Task: estimate the ML-r²SCAN result for Ga3NbRu [Cmcm].
Answer: DOS at the Fermi level 0.336 per eV per atom

Q: What does ML-r²SCAN give for LaNb3O8 [Amm2]?
A: The DOS at the Fermi level is 0.200 per eV per atom.

Q: What does ML-r²SCAN give for Au12CuSb3 [Fmm2, orthorhombic]?
A: The DOS at the Fermi level is 0.303 per eV per atom.

Task: estimate the ML-r²SCAN+rVV10 result for Gd4Ta7Ti7Bi17 [C2/m, monoclinic].
Answer: DOS at the Fermi level 0.424 per eV per atom

Task: estimate the ML-r²SCAN result for Nd3Se [Pm-3m, cubic].
Answer: DOS at the Fermi level 1.01 per eV per atom

Q: What does ML-r²SCAN+rVV10 give for CuSn2Bi [P4/mmm, tetragonal]?
A: The DOS at the Fermi level is 0.437 per eV per atom.

Q: What does ML-r²SCAN give for La3MgIn2 [P-3m1, trigonal]?
A: The DOS at the Fermi level is 0.668 per eV per atom.

Task: estimate the ML-r²SCAN result for Cu2Zn8Ga [C2/m, monoclinic].
Answer: DOS at the Fermi level 0.243 per eV per atom

Q: What does ML-r²SCAN give for Ti2VMo3 [P4/mmm, tetragonal]?
A: The DOS at the Fermi level is 1.28 per eV per atom.

Q: What does ML-r²SCAN give for Sc5ZrCu4 [P4/mmm, tetragonal]?
A: The DOS at the Fermi level is 0.76 per eV per atom.

Q: What does ML-r²SCAN give for CaMgCuSn2 [I-4m2, tetragonal]?
A: The DOS at the Fermi level is 0.219 per eV per atom.

Task: estimate the ML-r²SCAN result for Zr8SbP3Se3 [Amm2, orthorhombic].
Answer: DOS at the Fermi level 0.417 per eV per atom

Q: What does ML-r²SCAN give for TiPt3Cu2 [Cmmm]?
A: The DOS at the Fermi level is 0.383 per eV per atom.

Q: What does ML-r²SCAN give for CaY3Al2 [Pmma]?
A: The DOS at the Fermi level is 0.580 per eV per atom.

Task: estimate the ML-r²SCAN result for ScZrGa6 [P4/mmm, tetragonal].
Answer: DOS at the Fermi level 0.330 per eV per atom

Task: estimate the ML-r²SCAN result for AuInGe4 [C2/m, monoclinic].
Answer: DOS at the Fermi level 0.215 per eV per atom

Q: What does ML-r²SCAN give for LaAl4Zn [F-43m, cubic]?
A: The DOS at the Fermi level is 0.428 per eV per atom.

Q: What does ML-r²SCAN give for CsZnCuGa [R3m]?
A: The DOS at the Fermi level is 0.391 per eV per atom.

Q: What does ML-r²SCAN+U give for GaCr2S6 [P42/mnm, tetragonal]?
A: The DOS at the Fermi level is 0.408 per eV per atom.

Task: estimate the ML-r²SCAN result for Ti2Mo3 [I41/amd].
Answer: DOS at the Fermi level 1.04 per eV per atom

Task: estimate the ML-r²SCAN result for SrFe3Sn2 [P63/mmc].
Answer: DOS at the Fermi level 0.574 per eV per atom

Task: estimate the ML-r²SCAN result for Pr2Cu4TaGe3 [P-4m2].
Answer: DOS at the Fermi level 0.401 per eV per atom

Q: What does ML-r²SCAN give for In4Ni2CuPd [R-3m, rhombohedral]?
A: The DOS at the Fermi level is 0.373 per eV per atom.

Q: What does ML-r²SCAN give for CaV2Al20 [Fd-3m]?
A: The DOS at the Fermi level is 0.309 per eV per atom.